{"compound": "orthorhombic MnPt2Pd2", "space_group": "Cmmm, No. 65", "method": "ML-r²SCAN", "plasma frequency [eV]": 4.86}
{"compound": "monoclinic Sc2Mg3Ni2", "space_group": "C2/m, No. 12", "method": "ML-r²SCAN", "plasma frequency [eV]": 3.96}
{"compound": "orthorhombic Sc3Co2Zr7", "space_group": "Cmmm, No. 65", "method": "ML-r²SCAN", "plasma frequency [eV]": 2.43}
{"compound": "orthorhombic Y2Fe23Si9Ni3", "space_group": "P212121, No. 19", "method": "ML-r²SCAN", "plasma frequency [eV]": 2.15}